Estimates, from a fitted model

Columns: ML-estimated lattice thermal conductivity [W m⁻¹ K⁻¹]; ML-estimated nanoindentation hardness [GPa]; ML-estimated heat conductivity [W/(cm K)]; ML-estimated ΔH_f [eV atom⁻¹]; ML-estimated polycrystalline bulk modulus [GPa]
Rb2Zn3(GeS4)2: 1.47 2.47 0.0126 -0.98 27
Li2La3In7Ni3Ag: 2.30 3.25 0.163 -0.46 67
Rb6SnBiTe3S15: 0.59 1.04 0.00498 -0.71 18
Fe₄PrSe₁₂: 2.55 3.02 0.0168 -0.58 60
PbS0.16Se0.84: 1.40 0.55 0.0136 -0.49 52
monoclinic Fe₂SeI (C2/m): 2.30 1.98 0.0247 -0.33 31
SnCdSb₂: 2.74 2.15 0.0341 -0.05 48
FeIn₂Te: 1.53 1.91 0.0219 -0.14 51